ML estimates (not calculations)

crystal & theory & remark & Φ_m,eff [eV] \\
\hline
FeSr–amorphous HfO2 interface, with 2 O/nm² at the interface & ML-r2SCAN meta-GGA & a learned potential made the glass; this method failed a lab check & 3.31 \\
crystalline Ti3TaC4–amorphous Al2O3 interface & ML-r2SCAN meta-GGA & a learned potential made the glass; this method failed a lab check & 4.28 \\
Nb3Ru on amorphous SiO2 & ML-r2SCAN meta-GGA & a learned potential made the glass; this method failed a lab check & 3.96 \\
NbTi–amorphous HfO2 interface, with 7 O/nm² at the interface & ML-r2SCAN meta-GGA & a learned potential made the glass; this method failed a lab check & 3.74 \\
crystalline Pd3Zr–amorphous Al2O3 interface & ML-r2SCAN meta-GGA & a learned potential made the glass; this method failed a lab check & 4.34 \\
Zr3Ca–amorphous HfSiO4 interface & ML-r2SCAN meta-GGA & a learned potential made the glass; this method failed a lab check & 3.66 \\
TlMo on amorphous HfO2 & ML-r2SCAN meta-GGA & a learned potential made the glass; this method failed a lab check & 3.95 \\
Ir3Sc–amorphous HfO2 interface, with 7 O/nm² at the interface & ML-r2SCAN meta-GGA & a learned potential made the glass; this method failed a lab check & 4.85 \\
crystalline Ni3Al on amorphous ZrO2 & ML-r2SCAN meta-GGA & a learned potential made the glass; this method failed a lab check & 4.25 \\
largely disordered Tl3Pt–amorphous HfSiO4 interface & ML-r2SCAN meta-GGA & a learned potential made the glass; this method failed a lab check & 4.12 \\
Au3Zr–amorphous HfO2 interface & ML-r2SCAN meta-GGA & a learned potential made the glass; this method failed a lab check & 3.95 \\
crystalline Sc3Ag on amorphous HfO2 with 7 O/nm² between them & ML-r2SCAN meta-GGA & a learned potential made the glass; this method failed a lab check & 3.40 \\